Calculated results with some random noise added

approximate HSE06 gives beryllium on the aluminum site paired with a zinc atom occupying an aluminum site in wurtzite AlN [P63mc] a binding energy at E_F = the conduction band's bottom of -0.39 eV.

approximate HSE06 gives a nearest-neighbor pair of S on the P site and N substituting for P in zinc-blende InP a Fermi-level-dependent binding energy at the conduction band's bottom of -0.08 eV.

approximate HSE06 predicts that Al on Si's site next to Sn on Si's site in α-quartz SiO2 [P3221] has a E_B (neutral) of 0.06 eV.

approximate HSE06 gives a complex of Si replacing a Hf atom and Sr on the Hf site in polar orthorhombic HfO2 a fixed-charge binding energy (q = -2) of 0.84 eV.

approximate HSE06 gives the Zn_Ga substitutional defect with a single Mg atom replacing Ga as its nearest neighbour in wurtzite GaN a neutral binding energy of 0.28 eV.

approximate HSE06 predicts that substitutional F on the O sublattice next to an O atom at an interstitial site in monoclinic Ga2O3 (remark: F_O–O_i(-1) has rearranged away from the named sites) has an equilibrium binding energy at mid-gap of 0.4 eV.

approximate HSE06 predicts that N on O's site next to Ta on Hf's site in Hf0.5Zr0.5O2 in hafnia's polar orthorhombic form, with Hf and Zr in alternate (001) planes has a defect-pair binding energy for N_O(-1) + Ta_Hf(0) → N_O–Ta_Hf(-1) of 0.25 eV.

approximate HSE06 predicts that a Ca_Zr substitution paired with an oxygen vacancy in monoclinic ZrO2 has an association energy for Ca_Zr(-2) + v_O(+1) → Ca_Zr–v_O(-1) of 1.3 eV.

approximate HSE06 predicts that a vacancy on the O sublattice in the first coordination shell of B on the Si sublattice in hafnon, HfSiO4 (remark: B_Si–v_O(-5) has rearranged away from the named sites; some electrons of B_Si–v_O(-5) may be the host's own; B_Si–v_O(-5) may not be converged; some electrons of v_O(-3) may be the host's own) has a binding energy of the complex formed via B_Si(-1) + v_O(-3) + e⁻ → B_Si–v_O(-5) of -1.35 eV.

approximate HSE06 gives N on C's site next to P on Si's site in 4H-SiC a pair binding energy at total charge 0 of 1.01 eV.

approximate HSE06 predicts that the Au_Si-S_Si complex in diamond cubic Si [Fd-3m] has a reaction energy gain for Au_Si(-1) + S_Si(0) → Au_Si–S_Si(-1) of 1.65 eV.

approximate HSE06 gives the Cl_S-V_W complex in tungstenite (WS2) [P63/mmc] a binding energy, neutral complex from neutral partners of 3.06 eV.